Machine-learning estimates for possibly hypothetical materials:

Calculations on orthorhombic CaP4S2 (space group Pnma) with ML-r2SCAN+rVV10 yield an E_CB2 − E_CB1 of 0.02 eV.
With ML-r2SCAN, we obtain for orthorhombic Li8Ti3Te2O15 (space group Pmmn) an E_CB2 − E_CB1 of 0.03 eV.
Calculations on tetragonal K9Na3Bi4P8O32 (space group P4mm) with ML-r2SCAN yield an E_CB2 − E_CB1 of 0.08 eV.
Calculations on monoclinic CsPaOCl4 (space group C2/m) with ML-r2SCAN+rVV10 yield an E_CB2 − E_CB1 of 0.08 eV.
With ML-r2SCAN+rVV10, we obtain for hexagonal BaCa3Se4 (space group P63/mmc) an E_CB2 − E_CB1 of 0.06 eV.
Calculations on rhombohedral Ra3LaRhO6 (space group R-3c) with ML-r2SCAN yield an E_CB2 − E_CB1 of 0.01 eV.
Calculations on Ca3Si2O7 (space group Cmc21) with ML-r2SCAN yield an E_CB2 − E_CB1 of 0.37 eV.
Calculations on monoclinic C5H4SrN2O5 (space group P21/c) with ML-r2SCAN+rVV10 yield an E_CB2 − E_CB1 of 0.00 eV.
With ML-r2SCAN+rVV10, we obtain for orthorhombic CsLi3Tl4Cl24 (space group Pbcn) an E_CB2 − E_CB1 of 0.03 eV.
With ML-r2SCAN, we obtain for rhombohedral La2(SeO4)3 (space group R-3c) an E_CB2 − E_CB1 of 0.02 eV.
With ML-r2SCAN+rVV10, we obtain for monoclinic C10H16FIn3 (space group Cc) an E_CB2 − E_CB1 of 0.09 eV.
With ML-r2SCAN, we obtain for hexagonal Mg3MoO2N2 (space group P63/mmc) an E_CB2 − E_CB1 of 0.02 eV.